# ML estimates (not first-principles results)

Calculations on C9H24Ga2N2 (space group P2/c) with ML-r2SCAN+rVV10 yield a m$_h$* of 6.5 m0. With ML-r2SCAN with HSE06 band edges, we obtain for Mo/6H-SiC(0001) (remark: this method failed a lab check) an n-SBH of 0.88 eV. With ML-r2SCAN+rVV10, we obtain for melt-quenched amorphous Bi$_{29.4}$Si$_{8.8}$O$_{61.8}$ (remark: a learned potential made the glass) an E$_{form}$ of -1.77 eV per atom. With ML-r2SCAN+rVV10, we obtain for a SrY$_3$Te$_4$(001) slab (space group No. 139) a workfunction of 2.67 eV. With ML-DFT-r2SCAN, we obtain for HfMnAl$_9$NiPd$_{10}$ (space group No. 164) an E$_{form}$ of -0.78 eV per atom. With ML-r2SCAN+rVV10, we obtain for a neutral S vacancy in NaY2PS2 (space group P-3m1) (S-rich) a formation enthalpy of 4.70 eV. With ML-r2SCAN+U, we obtain for CaMn$_2$(P$_2$O$_7$)$_2$ (space group No. 1) an electron effective mass of 3.0 m0. Calculations on Ca diffusion via vacancies in CaRhAs (space group No. 109) (path: the easiest) with ML-r2SCAN on a learned potential's paths yield a migration energy barrier of 1.37 eV. With ML-DFT-r2SCAN, we obtain for Hf2GeN4 (space group P4122) an electron effective mass of 0.31 m0. With ML-r2SCAN+rVV10 with HSE06 band edges, we obtain for monolayer phosphorene on Bi(0001) (remark: this method failed a lab check) an n-SBH of 0.48 eV. Calculations on a VGa$_2$Al(110) slab (space group No. 139) with ML-r2SCAN+rVV10 yield a workfunction of 4.18 eV. With ML-DFT-r2SCAN, we obtain for melt-quenched amorphous Ga$_{13.9}$Ti$_{13.5}$Si$_{8.2}$O$_{64.3}$ (remark: a learned potential made the glass) a static relative permittivity of 12.4. Calculations on the β-Al$_{0.5}$In$_{0.25}$Ga$_{1.25}$O$_3$/β-(Al$_x$Ga$_{1-x}$)$_2$O$_3$ (x = 0.25) heterojunction on a (001) β-AlGaO$_3$ substrate with an ML model of a dielectric-dependent hybrid + SOC (remark: this method failed a lab check) yield a band offset VBM(first layer) − VBM(second layer) of 0.11 eV. Calculations on TiBa₂GeP₄ (space group I4̄) with ML-DFT-r2SCAN yield an E$_{form}$ of -0.91 eV per atom. With ML-r2SCAN with HSE06 band edges, we obtain for CrB/diamond(111) (remark: this method failed a lab check) an n-SBH of 4.31 eV. With ML-DFT-r2SCAN, we obtain for the (1-10) surface of La4ThGa2Sn5 (space group P1) a N adsorption energy (r2SCAN) of -1.59 eV.